ML-r²SCAN+rVV10 gives a pair of Cu_Sn and Sn_Cu antisite defects in copper tin phosphide (CuSnP) (P4/nmm) (charge: 0) an E$_{f}$ (close antisite pair) of 1.5 eV.

ML-r²SCAN predicts that Ba and Rh on each other's sites in Ba5Rh (Pmma) (charge: 0) has an E$_{f}$ (close antisite pair) of 2.4 eV.

ML-r²SCAN, quasi-harmonic to first order predicts that K2Al2O(OH)6 (Aea2) has a mean linear thermal expansion coefficient at 300 K from r2SCAN of 25 ppm/°C.

ML-r²SCAN+rVV10 with HSE06 band edges predicts that the Mo(110)/GaN(10$\bar{1}$0) (wurtzite type) interface has an n-SBH of 1.1 eV.

ML-r²SCAN, quasi-harmonic to first order gives BaCr2AsO10 (P21/m) a mean linear thermal expansion coefficient at 300 K from r2SCAN of 16 ppm/°C.

an ML model of a dielectric-dependent hybrid+SOC gives the β-Al$_{0.25}$In$_{0.5}$Ga$_{1.25}$O$_{3}$/β-AlGa$_{0.5}$In$_{0.5}$O$_{3}$ interface (substrate: β-AlIn$_{0.25}$Ga$_{0.75}$O$_{3}$(010)) (remark: this method failed a lab check) a valence band offset (β-Al$_{0.25}$In$_{0.5}$Ga$_{1.25}$O$_{3}$ relative to β-AlIn$_{0.5}$Ga$_{0.5}$O$_{3}$) of 0.2 eV.

an ML model of a learned potential gives a-Si$_{0.52}$Al$_{0.46}$Ti$_{0.02}$O$_{x}$N$_{y}$ (N/(N+O) = 0.4) a density of 2.8 g/cm3.

ML-r²SCAN+rVV10 gives a-Ti$_{0.41}$W$_{0.38}$Pb$_{0.21}$O$_{x}$N$_{y}$ (N/(N+O) = 0.48) (remark: a learned potential made the glass) a Young's modulus E of 89 GPa.

ML-r²SCAN gives amorphous La60Si31Ti9 oxide (remark: a learned potential made the glass) an estimated gap with tail states of 3.9 eV.

ML-HSE06+SOC predicts that the Si/Al$_{0.5}$Ga$_{0.5}$As$_{0.75}$P$_{0.25}$ interface (substrate: Ge(001)) (remark: this method failed a lab check) has a conduction band offset (Al$_{0.5}$Ga$_{0.5}$As$_{0.75}$P$_{0.25}$ relative to Si) of 0.8 eV.

ML-r²SCAN gives a neutral V$_\text{O}$ center in copper hafnium oxide (CuHfO$_{3}$) (R$\bar{3}$) (O-rich) an E$_{f}$ of 3.5 eV.

ML-r²SCAN+rVV10 gives MgSiO3 (C2/c) a mean κ$_{lat}$ at 300 K with no phonon–isotope scattering (r2SCAN phonon BTE) of 11 W/(m K).